CuInSe4Si (space group No. 82), T = 300 K; ML-r²SCAN+rVV10; lattice thermal diffusivity: 3.1 mm²/s
As10Ba2Ca3O40Ti5 (space group No. 119), T = 300 K; ML-DFT (r2SCAN); lattice thermal diffusivity: 0.9 mm²/s
Cd3NiMnO6 (space group R-3c), at 300 K; ML-r²SCAN+U; lattice thermal diffusivity: 1.7 mm²/s
AlRb3Sb2 (space group No. 72), T = 300 K; ML-DFT (r2SCAN); lattice thermal diffusivity: 0.8 mm²/s